crystal, space group, system, theory, remark, result
nickel containing dissolved bismuth at 500 kelvin, -, -, ML-DFT (r2SCAN), -, Gibbs free energy of grain boundary segregation -1.2 eV
amorphous S64Ge24Si12 oxide, -, -, ML-r2SCAN+rVV10, a learned potential made the glass, formation energy -1.9 eV/atom
GaAsSb (87.5% Sb)–HgZnTe (25% Hg) heterointerface (substrate: InAs(110)), -, -, ML-HSE06 + SOC, this method failed a lab check, valence band discontinuity ΔE_v (positive if higher in GaAs₀.₁₂₅Sb₀.₈₇₅) 0.5 eV
NbB₂/GaN(101̄0) interface, -, -, ML-r2SCAN with HSE06 band edges, this method failed a lab check, Schottky barrier to the conduction band 0.7 eV
amorphous W₀.₄₈Hf₀.₃₁Ta₀.₁₁La₀.₁Ox, -, -, ML-r2SCAN+rVV10, a learned potential made the glass, dens. 6.7 g/cm3
Al₂O₂(O₂), #2, -, ML-DFT (r2SCAN), -, ε_∞ 2.9
MnMgP4O12, C2/c, -, ML-r2SCAN+U, without LO-TO splitting, ω_max(Γ) 1332 1/cm
Ba₂Pd₆GaAs, #15, -, ML-DFT (r2SCAN), -, formation energy from the elements -0.7 eV/atom
Cu₃Au(111)–MoO₃(100) interface, -, -, ML-r2SCAN+rVV10 with HSE06 band edges, -, Schottky barrier to the conduction band 0.4 eV
crystalline PtZn/a-HfO₂ interface, -, -, ML-DFT (r2SCAN), a learned potential made the glass, rigid work of separation 1.4 J/m²
KMnMoO₄F, #33, (010) facet, ML-r2SCAN+rVV10, -, ionization energy 4.1 eV
LaAu2Sb, Pmmn, -, ML-DFT (r2SCAN), -, formation energy from the elements -0.8 eV/atom